Calculated results with some random noise added

Crystal	Space group	Case	Theory	Remark	Result
β-Ga2O3	-	hydrogen–carbon defect pair (H_i–C_O)	approximate hybrid DFT (HSE06)	-	pair binding energy (isolated defects minus complex) for Fermi energy at mid-gap -0.02 eV
wurtzite AlN	P63mc, hexagonal	zirconium–beryllium defect pair (ZrAl–BeAl)	approximate hybrid DFT (HSE06)	-	pair binding energy (isolated defects minus complex) for Be_Al[0] + Zr_Al[+] → (Be_Al–Zr_Al)[+] -0.03 eV
4H-SiC	P63mc, hexagonal	carbon–aluminum defect pair (C_i–Al_Si)	approximate hybrid DFT (HSE06)	-	pair binding energy (isolated defects minus complex) for Fermi energy at mid-gap 1.06 eV
β-Si3N4	-	oxygen–germanium defect pair (O_i–Ge_Si)	approximate hybrid DFT (HSE06)	-	pair binding energy (isolated defects minus complex) for Ge_Si[0] + O_i[0] → (Ge_Si–O_i)[0] 0.19 eV
tetragonal SnO	-	tin divacancy (VSn–VSn)	approximate hybrid DFT (HSE06)	v_Sn–v_Sn(-4) may not be converged	pair binding energy (isolated defects minus complex) for Vac_Sn[2-] + Vac_Sn[2-] → (Vac_Sn–Vac_Sn)[4-] -0.63 eV
sapphire (Al2O3)	-	yttrium–hafnium defect pair (YAl–HfAl)	approximate hybrid DFT (HSE06)	-	pair binding energy (isolated defects minus complex) for Hf_Al[-] + Y_Al[0] → (Hf_Al–Y_Al)[-] 0.35 eV
zinc-blende GaAs	F-43m	Zn on Ga's site next to a vacancy of As	approximate hybrid DFT (HSE06)	v_As can rearrange into a lower defect	pair binding energy (isolated defects minus complex) for Zn_Ga[-] + Vac_As[3+] → (Zn_Ga–Vac_As)[2+] 0.74 eV
CuAu-I ordered In0.5Ga0.5As	-	tin–beryllium defect pair (SnIn–BeGa), ordered alloy structure	approximate hybrid DFT (HSE06)	Be_Ga–Sn_In(0) can rearrange into a lower defect	pair binding energy (isolated defects minus complex) for neutral pair from neutral constituents 0.98 eV
zircon-type ZrSiO4	-	yttrium–aluminum defect pair (YZr–AlSi)	approximate hybrid DFT (HSE06)	-	pair binding energy (isolated defects minus complex) for neutral pair from neutral constituents -0.32 eV
monoclinic HfO2	P21/c, monoclinic	sulfur–aluminum defect pair (SO–AlHf)	approximate hybrid DFT (HSE06)	a level of Al_Hf–S_O may be missing	pair binding energy (isolated defects minus complex) for Fermi energy at the conduction band edge 1.59 eV
diamond cubic Si	Fd-3m, cubic	zinc–platinum defect pair (ZnSi–PtSi)	approximate hybrid DFT (HSE06)	-	pair binding energy (isolated defects minus complex) for Pt_Si[0] + Zn_Si[-] → (Pt_Si–Zn_Si)[-] 1.08 eV
rutile SnO2	P42/mnm	Nb on Sn's site next to Sb on Sn's site	approximate hybrid DFT (HSE06)	-	pair binding energy (isolated defects minus complex) for Nb_Sn[+] + Sb_Sn[+] + e⁻ → (Nb_Sn–Sb_Sn)[+] -0.42 eV
ordered Hf0.5Zr0.5O2	Pc, monoclinic	hydrogen–magnesium defect pair (H_i–Mg_Hf), ordered alloy structure	approximate hybrid DFT (HSE06)	-	pair binding energy (isolated defects minus complex) for Fermi energy at the conduction band edge 0.18 eV
low quartz (SiO2)	-	magnesium–magnesium defect pair (MgSi–MgSi)	approximate hybrid DFT (HSE06)	Mg_Si–Mg_Si can rearrange into a lower defect	pair binding energy (isolated defects minus complex) for Mg_Si[-] + Mg_Si[-] → (Mg_Si–Mg_Si)[2-] 1.47 eV
bixbyite In2O3	-	germanium–gallium defect pair (GeIn–GaIn)	approximate hybrid DFT (HSE06)	-	pair binding energy (isolated defects minus complex) for Fermi energy at mid-gap -0.25 eV
monoclinic ZrO2	P21/c, monoclinic	germanium–gallium defect pair (GeZr–GaZr)	approximate hybrid DFT (HSE06)	the host may rearrange around Ga_Zr–Ge_Zr(+2); the host may rearrange around Ga_Zr(+1)	pair binding energy (isolated defects minus complex) for Ga_Zr[+] + Ge_Zr[+] → (Ga_Zr–Ge_Zr)[2+] 0.76 eV